compound, space group, method, remark, result
β-Co (100) covered by ScNiBi (100), -, ML-r2SCAN+rVV10, this method failed a lab check, separation work 2.81 J m-2
BaAlCuPd, P42/mnm, ML-r²SCAN, -, enthalpy of formation -0.44 eV atom⁻¹